Estimated by a model fitted to DFT

2H-WS2 (space group P63/mmc), H interstitial and Zn substituting for W on neighbouring sites
functional: estimated HSE06
neutral-state association energy: 1.92 eV

hafnon, HfSiO4, complex of Sn replacing a Si atom and Zr in place of one Si atom
functional: ML-estimated HSE06
fixed-charge binding energy for Sn_Si(0) + Zr_Si(+1) → Sn_Si–Zr_Si(+1): 0.11 eV

alpha-Ge, In on the Ge sublattice and Al on the Ge sublattice side by side
functional: ML-predicted HSE06
neutral complex dissociation energy: -0.12 eV

zinc-blende SiGe, As_Ge-Cr_Si complex, an ordered alloy
functional: ML-HSE06
binding energy of the -1 complex: 0.76 eV

β-Ga2O3, Sn_Ga-N_i pair
functional: estimated HSE06
reaction energy gain for Sn_Ga(+1) + N_i(0) → Sn_Ga–N_i(+1): -0.07 eV

α-quartz SiO2, Si vacancy paired with a F atom at an interstitial site
functional: surrogate HSE06
fixed-charge binding energy (q = -3): 0.16 eV

monoclinic HfO2 (space group P21/c), Ba on Hf's site next to interstitial Be
functional: ML-predicted HSE06
defect-pair binding energy for Ba_Hf(-2) + Be_i(+2) → Ba_Hf–Be_i(0): 1.41 eV

rutile SnO2, Te_O-Be_i pair
functional: ML-estimated HSE06
binding energy associated with Te_O(0) + Be_i(+2) → Te_O–Be_i(+2): 0.3 eV